Predictions of a model fitted to DFT for real and hypothetical materials (not simulated directly)

| Crystal | Symmetry | System | Functional | Remark | Result |
|---|---|---|---|---|---|
| CaPd12Sn3 | P4/mmm | - | ML-r²SCAN | - | energy of formation -0.50 eV/atom |
| Fe5Mo2Pt5Y2 | No. 2 | - | ML-r²SCAN | - | shear modulus 60 GPa |
| Hg0.125Zn0.875Te/Al0.6875Ga0.3125Sb on In0.25Al0.75Sb(001) | - | - | ML-HSE06 with spin–orbit coupling | this method failed a lab check | electron barrier from the first layer into the second 0.13 eV |
| interface of KNb0.25Sb0.75O3 with KTaO3, (001) orientation, at the in-plane lattice constant of SrHfO3 | - | - | an ML model of a dielectric-dependent hybrid with spin–orbit coupling | this method failed a lab check | electron barrier from the first layer into the second 1.27 eV |
| CoS5U2 | No. 216 | - | ML-HSE | - | predicted band gap 1.27 eV |
| interface of BaSnO3 with SrTiO3, (001) orientation, at the in-plane lattice constant of BaHf0.75Ti0.25O3 | - | - | an ML model of a dielectric-dependent hybrid with spin–orbit coupling | this method failed a lab check | electron barrier from the first layer into the second 0.87 eV |
| Au3Mn2Si | No. 11 | (10-1)-oriented surface | ML-r²SCAN | - | work function 4.54 eV |
| La2SnB2O7 | I41/amd | - | ML-r²SCAN | - | energy of formation -2.91 eV/atom |
| Ca8As2Te5 | P21/c | neutral Te vacancy, Te-rich | ML-r²SCAN | - | defect formation energy 4.41 eV |
| non-crystalline Na0.63Sn0.21Ga0.16O0.975 | - | - | ML-r²SCAN | a learned potential made the glass | static dielectric constant 10.2 |
| C8H8OS2 | No. 2 | - | ML-r²SCAN | - | mean lattice thermal conductivity with one isotope of each element at 300 K by the Boltzmann equation in r2SCAN 1.61 W/(m K) |
| non-crystalline SiTaScOxNy (Si:Ta:Sc = 61:28:11, O:N = 70:30) | - | - | ML-HSE | a learned potential made the glass | predicted gap with tail states 3.63 eV |